Machine-learning estimates, not calculations

With ML-predicted r2SCAN+rVV10, we obtain for the Cu$_2$HgSiSe$_4$(110)/CrBr$_3$(0001) interface a work per unit area to separate the interface into two free surfaces of 0.23 J/m^2.